Surrogate-model predictions

Compound	Space group	Case	Theory	Remark	Result
h-BN	P63/mmc	Se on N's site next to interstitial Cu	estimated HSE	shallow levels aren't counted	trap level Et − Ev (+3/+2) 0.01 eV
alpha-quartz SiO2	P3221	Be on Si's site next to interstitial Li	surrogate HSE	shallow levels aren't counted	trap level Et − Ev (+1/0) 0.83 eV
alpha-Al2O3	-	Se_O–V_O center	surrogate HSE	shallow levels aren't counted	trap level Et − Ev (0/-1) 7.39 eV
monoclinic HfO2	P21/c	V_Hf–Na_i center	ML-predicted HSE	shallow levels aren't counted	trap level Et − Ev (+2/+1) 0.31 eV
beta-Ga2O3	C2/m	interstitial Ga next to interstitial K	surrogate HSE	shallow levels aren't counted	trap level Et − Ev (+4/+2) 3.21 eV
ordered Hf0.5Zr0.5O2	Pc	Re_Hf–O_i center, long-range-ordered alloy	ML-HSE	shallow levels aren't counted	trap level Et − Ev (-4/-5) 5.17 eV
4H-SiC	P63mc	Se on Si's site next to Zn on Si's site	ML-estimated HSE	shallow levels aren't counted	trap level Et − Ev (+1/0) 0.29 eV
diamond cubic Si	-	Pd_Si–Na_i center	ML-predicted HSE	shallow levels aren't counted	trap level Et − Ev (0/-1) 0.94 eV
C-type Y2O3	-	N_O–Cu_i center	ML-predicted HSE	shallow levels aren't counted	trap level Et − Ev (+5/+4) 0.71 eV
sinoite (Si2N2O)	-	C_O–Ta_Si center	ML-predicted HSE	shallow levels aren't counted	trap level Et − Ev (-1/-3) 6.29 eV
wurtzite AlN	P63mc	Hf_Al–Si_N center	estimated HSE	shallow levels aren't counted	trap level Et − Ev (+2/+1) 1.54 eV
ZnGaInO4	P2/m	V_O–Co_i center, long-range-ordered alloy	surrogate HSE	shallow levels aren't counted	trap level Et − Ev (+3/+2) 2.01 eV
monoclinic ZrO2	P21/c	Fe on Zr's site next to W on Zr's site	ML-estimated HSE	shallow levels aren't counted	trap level Et − Ev (+3/+2) 0.5 eV
rhombohedral LaAlO3	R-3c	Cu on La's site next to interstitial Na	ML-predicted HSE	shallow levels aren't counted	trap level Et − Ev (+2/+1) 0.12 eV